Calculated results with some random noise added

With approximate r2SCAN, we obtain for Mn interstitial [+2] in ZrO2 (monoclinic, unpaired electrons: 3) (remark: If the spin changes on the way, to 5 unpaired electrons, the barrier in r2SCAN could be as low as 2.84 eV; If the spin changes on the way, to 5 unpaired electrons, the barrier in HSE06 could be as low as 2.46 eV) a hopping barrier for long-range diffusion (along [1 0 1]) of 3.13 eV.
With approximate r2SCAN, we obtain for Sc_Ga + V_Ga complex [-3] in Ga2O3 (β-phase) (remark: r2SCAN's barrier changed by -0.47 eV from the smaller supercell to the larger, so it may not be converged in the cell's size) a long-range migration barrier (along [0 1 0]) of 2.17 eV.
With approximate r2SCAN, we obtain for the Al interstitial with charge +1 in wurtzite GaN a long-range migration barrier (within the (0 0 1) plane) of 1.49 eV.
Calculations on Cr atom at an interstitial site carrying total charge +2 in ZnSe (space group F-43m) (zinc-blende, unpaired electrons: 4) with approximate r2SCAN yield a diffusion barrier (in all three dimensions) of 0.89 eV.